Rough figures, taken from calculations and perturbed at random.

For the metastable (+2/+1) level relative to the valence band maximum for the Hf_Al–H_i complex in alpha-Al2O3 (R-3c), the approximate DFT (r2SCAN) value is about 4.4 eV.
The table lists the approximate r²SCAN+rVV10 with HSE06 band edges conduction band offset ΔEc (positive if lower in RbNdS2) for P-3m1 HfSe2(0001) on R-3m RbNdS2(10-14) (remark: 4f levels left out) as about -2.5 eV.
Going by approximate DFT (r2SCAN), the complex binding energy for C_Ga^• + Cd_Ga^× ⇌ (C_Ga–Cd_Ga)^• (positive = bound) for the C_Ga–Cd_Ga complex in wurtzite GaN should be 1.7 eV.
For Cu(111) on Si3N4(10−10) (β-silicon nitride structure), the n-type Schottky barrier height expected from approximate r²SCAN+rVV10 with HSE06 band edges is 4.1 eV.
With the approximate DFT (r2SCAN) functional, the upper limit of the migration energy within the (1 0 -1) plane for diffusion of interstitial Sn in θ-Al2O3 (q=0) works out to 3.49 eV.
Using approximate DFT (r2SCAN), we find that the 3D migration barrier for diffusion of interstitial Al in zinc-blende ZnS (q=+3) (remark: In r2SCAN a form with the displaced host atom further from the guest, or the host further rearranged, lies up to 0.3 eV below the lowest compact form) is 1.65 eV.
The approximate hybrid DFT (HSE06) data give the complex binding energy for neutral defects (positive = bound) for Nb on W's site next to a vacancy of W in 2H-WS2 (P63/mmc) as about -0.1 eV.
If approximate DFT (r2SCAN) is used for Ag-vacancy-assisted migration of Ag-site Al in fcc Ag, the resulting vacancy–solute binding energy (positive values indicate attraction) is about 0.08 eV.
Evaluating the (+1/0) level relative to the valence band maximum for As on Si's site next to B on C's site in 4H-SiC (P63mc) with approximate hybrid DFT (HSE06) gives about 0.14 eV.
If you need the 3D migration barrier for Co migration by the vacancy mechanism in ZrN (Fm-3m, rock-salt, on Zr's site, paired with a vacancy of Zr) (remark: The lowest form has the vacancy as far from the guest as the definition allows, so they may repel, and be kept together only by the definition), approximate DFT (r2SCAN) gives 3.9 eV.
The approximate r²SCAN+rVV10 with HSE06 band edges data give the conduction band offset ΔEc (positive if lower in CaPtO3) for GdNbO4(110) [C2/c] on top of CaPtO3(001) [Cmcm] (remark: 4f levels left out) as about 2.2 eV.
Approximate hybrid DFT (HSE06) predicts the (+3/+1) level relative to the valence band maximum for the C_O–F_O complex in bixbyite In2O3 to be about 2.03 eV.
With approximate r²SCAN (Ansatz, on a learned potential's structure, mesh ang: 32), the per-defect segregation energy for a Σ3(112) CSL boundary in Cu hosting oxygen in interstitial void no. 1 is -0.45 eV.
